BaCrF₅ in P2₁2₁2₁, T/K = 300 | ML-r²SCAN+U | lattice thermal conductivity κ_l in the absence of isotopic disorder 1.3 W/mK
PdSb₂/Si(110) Schottky junction, with O segregation | ML-r²SCAN with HSE06 band edges (remark: this method failed a lab check) | Schottky barrier height for electrons 0.7 eV
Nb₆Mo₅In in Immm | ML-r2SCAN meta-GGA | G 74 GPa
Ba₅Cr₃F₁₉ in P1 | ML-r²SCAN+U | m_e* 18 m_0
Ag5Au5Sn2 in P6/mmm | ML-r2SCAN meta-GGA | B_0 106 GPa
Ni₂Mo₃O₁₂ in C2/c | ML-r²SCAN+U | m_e* 11 m_0
monolayer WS2 on Cu(100) | ML-r²SCAN+rVV10 with HSE06 band edges (remark: this method failed a lab check) | Schottky barrier height for electrons 0.6 eV
Mg8Al3Ag9Ge4 in Im-3m | ML-r2SCAN meta-GGA | predicted E_g 0.0 eV
Y₂Pd₃Ag₄ in C2/m | ML-r2SCAN meta-GGA | heat of formation -0.5 eV/atom
KPaGeO₅ in C2/c | ML-HSE06 hybrid DFT | predicted E_g 5.3 eV
Mg2PdTe2 in Immm | ML-r²SCAN+rVV10 (remark: without LO-TO splitting) | highest optical phonon frequency at Γ 260 cm-1
Al(111) (Fm3̄m) on Co₃O₄(110) (Fd3̄m) | ML-r²SCAN+rVV10 with HSE06 band edges (remark: this method failed a lab check) | Schottky barrier height for electrons 1.2 eV
β-Al₁.₅In₀.₂₅Ga₀.₂₅O₃/β-In₀.₅Ga₁.₅O₃ heterojunction (substrate: β-In₀.₂₅Ga₁.₇₅O₃(010)) | an ML model of a dielectric-dependent hybrid + SOC (remark: this method failed a lab check) | conduction-band edge of the second layer above that of the first layer -1.3 eV
PbGa₄O₇ in C2/c, (311̄)-oriented surface, from the bulk band edges | ML-HSE06 hybrid DFT | ionization potential (IP) 7.6 eV
SrHfO₃/Sr₀.₅Ca₀.₅Sn₀.₅Ti₀.₅O₃ heterojunction (substrate: PbHf₀.₇₅Ti₀.₂₅O₃(001)) | an ML model of a dielectric-dependent hybrid + SOC (remark: this method failed a lab check) | valence-band edge of the first layer above that of the second layer -0.2 eV
Pd/diamond(110) Schottky junction | ML-r2SCAN meta-GGA | interfacial energy 3.8 J m-2
antimonene monolayer/Pt(110) interface | ML-r²SCAN+rVV10 | unrelaxed interfacial cleavage energy 3.3 J m-2
Rh(001) bonded to antifluorite-structured Li₂O(110) | ML-r²SCAN+rVV10 with HSE06 band edges | Schottky barrier height for electrons 3.7 eV
AgCd₂GaTe₄ in I4̄2m | ML-HSE06 hybrid DFT | clamped-ion dielectric permittivity ε(∞) 7.9
AlFe4Ru5 in Ia-3d, Fe and Al on each other's sites, charge: 0 | ML-r2SCAN meta-GGA | close anti-site pair energy 0.1 eV
amorphous Mg₀.₈₁Si₀.₁₉O₀.₄₇₆N₀.₄₇₆ | ML-r²SCAN+rVV10 (remark: a learned potential made the glass) | density (d) 2.9 g/cm3
CdCu₂ZrF₈ in P1̄ | ML-HSE06 hybrid DFT | clamped-ion dielectric permittivity ε(∞) 2.7
K₆La₃Mg₄FeSb₉O₃₅ in P1̄ | ML-r²SCAN+U | B_0 124 GPa
NaTaS₃ in C2/c | ML-r2SCAN meta-GGA | G 10 GPa
Tb₃CuSiSe₇ in P6₃, Br_Se | ML-DD-RSH-CAM (remark: further charges may be stable; 4f levels left out) | trap level E_t − E_v (+/0) 2.4 eV
Y₃Sn₃IrPt in P4/nmm | ML-r2SCAN meta-GGA | plasma frequency 3.6 eV
LaMg₂Mn₆Pt₂ in P4̄2m, (111)-oriented surface | ML-r2SCAN meta-GGA | workfunction 3.6 eV
C₆H₁₂N₁₀O₃ in P1̄ | ML-r²SCAN+rVV10 | m_e* 12 m_0
amorphous Ge₁₂As₁₂Te₄₅Se₃₁ | ML-r2SCAN meta-GGA (remark: a learned potential made the glass) | static k value 18
HgBeO2 in I-42d, O on Hg's site | ML-HSE06 hybrid DFT (remark: further charges may be stable) | trap level E_t − E_v (+/0) 0.8 eV
PtSF2 in Cmc21 | ML-r²SCAN+rVV10 | heat of formation -1.2 eV/atom
Cs2TiMo3O12 in P1, at 300 K | ML-r2SCAN meta-GGA | lattice thermal conductivity κ_l in the absence of isotopic disorder 0.6 W/mK